Estimated by a model fitted to DFT

With estimated r²SCAN+rVV10, we obtain for P-421c Pd4Se(100) on a Fm-3m Ir(100) substrate an ideal work of separation of 4.61 J m⁻².
With estimated r²SCAN+rVV10, we obtain for Pm-3m TmIn3(100) on F-43m AlSb(110) (remark: this method failed a lab check: work of separation) an ideal work of separation of 1.25 J m⁻².